Machine-learning estimates:

Calculations on orthorhombic Tl2Mn3Se4 (Ibam) (at 300 kelvin) with ML-r2SCAN+rVV10 yield a lattice thermal conductivity κl in the c direction of 0.46 W/(m K). Calculations on monoclinic Na2GeO3 (P21/c) with ML-r2SCAN meta-GGA yield a magnetic moment of 0.000 μ_B/atom. Calculations on rhombohedral EuMg12TiPt7 (R3m) with ML-r2SCAN meta-GGA yield a negative ratio of transverse to axial strain of 0.331. Calculations on NdCoGe3 (I4mm) with ML-r2SCAN meta-GGA yield a K/μ of 1.86. With ML-r2SCAN shifted to the HSE06 gap, we obtain for Y2RuO6 (C2/c) a static index of refraction (electronic only) of 2.28. Calculations on monoclinic BaCaGeO4 (P21/m) with ML-r2SCAN shifted to the HSE06 gap yield an absorption coefficient at 589 nm from direct transitions of 0.0 per μm. Calculations on rhombohedral TlNiSbO4 (R-3) with ML-r2SCAN+U yield a ΔE to next VB (same spin) of 0.121 eV. With ML-r2SCAN+rVV10 with HSE06 band edges, we obtain for cubic ZnS(110) deposited on cubic SrTiO3(100) a ΔEc (ZnS relative to SrTiO3) of 1.45 eV. With ML-r2SCAN+rVV10, we obtain for trigonal Si3N4(10-10) on top of cubic KBr(110) an interfacial dipole of 1.20 eV. With ML-r2SCAN+U, we obtain for monoclinic Mn9Te3H4W6O30 (C2/c) a predicted hydrostatic deformation potential of the lowest direct gap (dE/d ln V) of 4.47 eV. With ML-r2SCAN+rVV10, we obtain for orthorhombic MnTaTe2 (Cmce) a reflectivity (650 nm) of 40.1 %. With ML-r2SCAN+rVV10, we obtain for Fm-3m CaF2(110) on P21/c Pb2ThO4(10-1) a shortest nearest-neighbour distance across the interface of 2.35 Å.